Calculated results with some random noise added

{"formula": "2H-AlN", "case": "Be_Al-Zn_Al pair", "xc": "approximate HSE06", "position of the 0/-1 level above the VBM [eV]": 0.46}
{"formula": "low quartz (SiO2)", "case": "oxygen vacancy beside a hafnium atom occupying a silicon site", "xc": "approximate HSE06", "binding energy for all-neutral constituents [eV]": -0.14}
{"formula": "theta-Al2O3", "case": "vacant Al site next to the Si_Al substitutional defect", "xc": "approximate HSE06", "remark": "v_Al(-3) may not be converged", "binding energy (positive if they attract) (Fermi level at mid-gap) [eV]": 1.87}
{"formula": "h-BN", "case": "interstitial H with the H_i defect as its nearest neighbour", "xc": "approximate HSE06", "remark": "H_i–H_i(+2) is lower with its parts further apart", "+2/0 level relative to the VBM [eV]": 1.67}
{"formula": "4H-SiC", "sg": "P63mc", "case": "substitutional B on the C site in the first coordination shell of one C atom in an interstitial position", "xc": "approximate HSE06", "remark": "B_C–C_i(+1) has rearranged away from the named sites", "binding energy (positive if they attract) (B_C(-1) + C_i(+2) → B_C–C_i(+1)) [eV]": 3.52}
{"formula": "monoclinic HfO2", "sg": "P21/c", "case": "complex of the F_O substitutional defect and substitutional In on the Hf site at nearest-neighbour separation", "xc": "approximate HSE06", "reaction energy gain for F_O(-1) + In_Hf(-1) → F_O–In_Hf(-2) [eV]": 1.21}
{"formula": "HfZrO4", "sg": "Pc", "case": "Ga-on-Hf substitution next to a single O vacancy, an ordered alloy", "xc": "approximate HSE06", "binding energy, neutral complex from neutral partners [eV]": 3.59}
{"formula": "Ag", "case": "Si on Ag moving with a neighbouring V_Ag, fcc", "xc": "approximate r2SCAN", "hopping barrier for long-range diffusion (in all three dimensions) [eV]": 0.2}
{"formula": "wurtzite GaN", "case": "N atom at an interstitial site beside C at a Ga site", "xc": "approximate HSE06", "E_C − ε(+3/+2) [eV]": 2.29}
{"formula": "bixbyite In2O3", "sg": "Ia-3", "case": "W_In substitution paired with a H interstitial", "xc": "approximate HSE06", "remark": "at or just beyond a band edge in HSE06", "E_C − ε(+3/+1) [eV]": -0.03}
{"formula": "zinc-blende BAs", "case": "interstitial Sb atoms in the +1 charge state", "xc": "approximate r2SCAN", "energy barrier for diffusion (excluding formation) (in all three dimensions) [eV]": 2.9}
{"formula": "hafnon, HfSiO4", "case": "single Y atom replacing Hf and P at a site normally held by Si side by side", "xc": "approximate HSE06", "energy released by the reaction P_Si(-1) + Y_Hf(-1) → P_Si–Y_Hf(-2) [eV]": -0.17}
{"formula": "Ru", "sg": "P6_3/mmc", "case": "diffusion of ruthenium-site vanadium via ruthenium vacancies, hcp", "xc": "approximate r²SCAN", "E_mig for 3D diffusion [eV]": 1.89}
{"formula": "MgO", "sg": "Fm-3m", "case": "substitutional F on the O sublattice next to N on the O site", "xc": "approximate HSE06", "energy released by the reaction F_O(+1) + N_O(0) → F_O–N_O(+1) [eV]": 0.31}
{"formula": "litharge-type SnO", "case": "Ru interstitial, q = +1, unpaired electrons: 1", "xc": "approximate r2SCAN", "remark": "The search reached its limit of time before it had tried every likely hop, so a lower path is likelier than usual", "migration barrier (within the (0 0 1) plane) [eV]": 1.14}
{"formula": "cubic CaF2", "case": "Na_Ca substitutional defect with Na at a site normally held by Ca as its nearest neighbour", "xc": "approximate HSE06", "thermodynamic 0/-1 level above the valence band [eV]": 1.09}
{"formula": "zinc-blende ZnTe", "case": "N on Te's site next to N on Te's site", "xc": "approximate HSE06", "remark": "the host may rearrange around N_Te–N_Te(+2)", "binding energy (positive if they attract) (N_Te(-1) + N_Te(-1) + 4 h⁺ → N_Te–N_Te(+2)) [eV]": 2.58}
{"formula": "wurtzite ZnO", "sg": "P63mc", "case": "Mg occupying one Zn site and Si substituting for Zn on neighbouring sites", "xc": "approximate HSE06", "binding energy (Fermi level at mid-gap) [eV]": -0.28}
{"formula": "silicon", "case": "Sn on Si's site next to Te on Si's site", "xc": "approximate HSE06", "transition level above valence band (+2/+1) [eV]": 1.25}
{"formula": "zinc-blende ZnSe", "case": "Al atom occupying a Zn site paired with the Se vacancy", "xc": "approximate HSE06", "transition level above valence band (+3/+1) [eV]": 0.53}
{"formula": "TiO2", "sg": "I41/amd", "case": "+3 state of interstitially diffusing Fe, anatase, unpaired electrons: 5", "xc": "approximate HSE06", "kinetic barrier to long-range diffusion (in all three dimensions) [eV]": 0.73}
{"formula": "monoclinic ZrO2", "case": "Si on Zr's site next to interstitial H", "xc": "approximate HSE06", "binding energy for Si_Zr(0) + H_i(-1) → Si_Zr–H_i(-1) [eV]": 1.34}
{"formula": "cubic Sc2O3", "sg": "Ia-3", "case": "Mg on Sc's site next to Mg on Sc's site", "xc": "approximate HSE06", "remark": "the host may rearrange around Mg_Sc–Mg_Sc(+1); the host may rearrange around Mg_Sc(+1)", "pair binding energy at total charge +1 [eV]": 1.33}
{"formula": "zinc-blende GaP", "case": "complex of Zn substituting for Ga and a vacant P site", "xc": "approximate HSE06", "position of the -1/-2 level above the VBM [eV]": 2.15}